Predictions of a model fitted to DFT for known or invented materials

Formula	Symmetry	System	Method	Remark	Result
triclinic Ba₂SrIn₃Ni₄Rh₂	P1̄	-	ML-r²SCAN	-	bulk resistivity at room temperature 47 uOhm cm
monoclinic Ni₃Rh₃Si₂	C2/m	-	ML-r²SCAN	-	unscreened plasma frequency 3.45 eV
tetragonal CuNb₂O₆	P4₂/mnm	(100) slab, from the bulk band edges	ML-HSE	-	valence band maximum below the vacuum level 8.58 eV
Ca₄Sb₂O (001)/SrV₂O₆ (001)	-	-	ML-r²SCAN+rVV10 with HSE06 band edges	-	valence band offset ΔEv (positive if lower in SrV₂O₆) 4.00 eV
amorphous Ta₂₃.₈La₄.₉Sr₂.₂O₆₉.₁	-	-	ML-r²SCAN+rVV10	a learned potential made the glass	mass density (ρ) 7.33 g/cc
Mg0.125Cd0.1875Zn0.6875O/Al0.3125Ga0.6875N on ZnO(0001)	-	-	ML-HSE06+SOC	this method failed a lab check	conduction band offset ΔEc (positive if lower in Mg₀.₁₂₅Cd₀.₁₈₇₅Zn₀.₆₈₇₅O) 0.94 eV
Mo (110) on LiNbO₃ (112̄0)	-	-	ML-r²SCAN+rVV10 with HSE06 band edges	-	electron Schottky barrier 0.87 eV
Li2CuO2	C2/m	(001) surface	ML-r²SCAN	-	surface energy σ 0.53 J m⁻²